Machine-learning estimates for real and hypothetical materials (not simulated directly)

ML-HSE06 run on Ca3MnP3 (Imm2) finished: estimated band gap = 0.00 eV
ML-GW (G₀W₀@r²SCAN) run on ScB3C3 (P-62m) finished: estimated band gap = 0.83 eV
ML-HSE06 run on CaNpTiO6 (P-31c) finished: estimated band gap = 3.80 eV
ML-HSE06 run on PbHfAg2Cl8 (P2/m) finished: estimated band gap = 3.65 eV
ML-HSE06 run on Si3Ni4As4Rh (P4/nmm) finished: estimated band gap = 0.00 eV
ML-evGW0 run on GaSnSe (C2/c) finished: estimated band gap = 0.73 eV
ML-HSE06 run on K4Sr4CaAlSb2As3 (C2) finished: estimated band gap = 1.45 eV
ML-HSE06 run on Na5SnSF7 (P-31m) finished: estimated band gap = 3.85 eV